Estimates, from a fitted model

ML-estimated fundamental band gap [eV]
SrAg₂SnSe₃S [P1, #1]: 1.4
Li1.9Cu0.1MnSn3S8: 1.3
Zn₃(AsS₄)₂: 2.4
EuCeO₃: 3.0
YbLa(SbO₄)₂: 3.9
potassium tetraiodopalladate (K₂PdI₄): 1.3
Sr₆Cd₃As₂S₁₂: 2.6
CuGa₀.₂Cr₀.₈O₂: 3.0